Values estimated by a neural network for possibly hypothetical materials.

compound	theory	remark	estimated band gap energy by the Tauc method [eV]
amorphous S75Hf25 oxynitride with 43% N	ML-r²SCAN with HSE06's shift	a learned potential made the glass; this method failed a lab check	3.8
amorphous Ge31As13Se56	ML-r²SCAN with HSE06's shift	a learned potential made the glass; this method failed a lab check	1.4
amorphous 55In2O3-18.6SiO2-15.5WO3-10.9MgO (mol%)	ML-r²SCAN with HSE06's shift	a learned potential made the glass; this method failed a lab check	3.2
amorphous Al12S69Se19	ML-r²SCAN with HSE06's shift	a learned potential made the glass; this method failed a lab check	1.9
amorphous 60Al2O3-40Nb2O5 (mol%)	ML-r²SCAN with HSE06's shift	a learned potential made the glass; this method failed a lab check	4.4
a-Ge22As3Si9Se66	ML-r²SCAN with HSE06's shift	a learned potential made the glass; this method failed a lab check	1.7
amorphous 81HfO2-13MgO-6SiO2 (mol%)	ML-r²SCAN with HSE06's shift	a learned potential made the glass; this method failed a lab check	5.6
amorphous 76SiO2-17La2O3-7TiO2 (mol%)	ML-r²SCAN with HSE06's shift	a learned potential made the glass; this method failed a lab check	5.1
amorphous 70.5HfO2-15.5WO3-10.4GeO2-3.6Sc2O3 (mol%)	ML-r²SCAN with HSE06's shift	a learned potential made the glass; this method failed a lab check	4.3
a-Sb45Se41Te14	ML-r²SCAN with HSE06's shift	a learned potential made the glass; this method failed a lab check	0.9
amorphous Al53Si47 oxynitride with 34% N	ML-r²SCAN with HSE06's shift	a learned potential made the glass; this method failed a lab check	5.3
amorphous Hf58Mg38Ta4 oxide	ML-r²SCAN with HSE06's shift	a learned potential made the glass; this method failed a lab check	5.4
amorphous Ni32Ga31Si23B14 oxide	ML-r²SCAN with HSE06's shift	a learned potential made the glass; this method failed a lab check	4.6
amorphous 84HfO2-16SrO (mol%)	ML-r²SCAN with HSE06's shift	a learned potential made the glass; this method failed a lab check	5.5
amorphous 46.5HfO2-37.2ZrO2-16.3Al2O3 (mol%)	ML-r²SCAN with HSE06's shift	a learned potential made the glass; this method failed a lab check	5.4
amorphous Ge46Sb32Se22	ML-r²SCAN with HSE06's shift	a learned potential made the glass; this method failed a lab check	0.3